{"compound": "Sc2Pd9Sn", "space_group": "P4/mmm, no. 123", "method": "ML-r²SCAN", "reflectance (λ = 650 nm) [%]": 54}
{"compound": "SrSn5", "space_group": "Pmmn, no. 59", "method": "ML-r²SCAN", "reflectance (λ = 650 nm) [%]": 74}
{"compound": "Mg10Sc8Ga4B2Mo", "space_group": "P63/mmc, no. 194", "method": "ML-r²SCAN", "reflectance (λ = 650 nm) [%]": 61}
{"compound": "Ca4Ni3Sb8", "space_group": "I-42m", "method": "ML-r²SCAN+rVV10", "reflectance (λ = 650 nm) [%]": 63}
{"compound": "Mn3Zn", "space_group": "P4mm, no. 99", "method": "ML-r²SCAN", "reflectance (λ = 650 nm) [%]": 50}
{"compound": "Zr8Ge2Hf3N3", "space_group": "P-3m1", "method": "ML-r²SCAN", "reflectance (λ = 650 nm) [%]": 54}
{"compound": "Yb2FeAl6Ga4", "space_group": "R-3m, no. 166", "method": "ML-r²SCAN", "reflectance (λ = 650 nm) [%]": 55}
{"compound": "Y4SnPS2", "space_group": "P2/m, no. 10", "method": "ML-r²SCAN+rVV10", "reflectance (λ = 650 nm) [%]": 33}
{"compound": "AuNiSi2", "space_group": "R-3m, no. 166", "method": "ML-r²SCAN", "reflectance (λ = 650 nm) [%]": 54}
{"compound": "Ca5Co4Pd", "space_group": "P4/mmm", "method": "ML-r²SCAN", "reflectance (λ = 650 nm) [%]": 58}
{"compound": "La3Y3Mg2Sb8", "space_group": "Pm-3m, no. 221", "method": "ML-r²SCAN+rVV10", "reflectance (λ = 650 nm) [%]": 38}
{"compound": "LaZrIn4Co2", "space_group": "P3m1, no. 156", "method": "ML-r²SCAN", "reflectance (λ = 650 nm) [%]": 53}
{"compound": "La5SiHgSe6", "space_group": "R32", "method": "ML-r²SCAN+rVV10", "reflectance (λ = 650 nm) [%]": 22}
{"compound": "LaV2C10", "space_group": "Pbam, no. 55", "method": "ML-r²SCAN", "reflectance (λ = 650 nm) [%]": 41}
{"compound": "NiHgSeF", "space_group": "P4/nmm", "method": "ML-r²SCAN", "reflectance (λ = 650 nm) [%]": 30}
{"compound": "Hf5Ag6In", "space_group": "Immm, no. 71", "method": "ML-r²SCAN", "reflectance (λ = 650 nm) [%]": 55}